{"compound": "Cs2KInBi2", "space_group": "Ibam", "method": "ML-r²SCAN+rVV10", "hole effective mass [m_0]": 1.13}
{"compound": "YNiRuB2", "space_group": "I-4m2", "method": "ML-r2SCAN meta-GGA", "bulk modulus K [GPa]": 153}
{"compound": "ordered Sr2Mg0.5Zn0.5CuAg", "space_group": "Cmm2", "method": "ML-r2SCAN meta-GGA", "predicted band gap [eV]": 0.00}
{"compound": "film of WSe2(0001) on K2HgO2(001)", "method": "ML-r²SCAN+rVV10 with HSE06 band edges", "VBO (WSe2 relative to K2HgO2) [eV]": -0.31}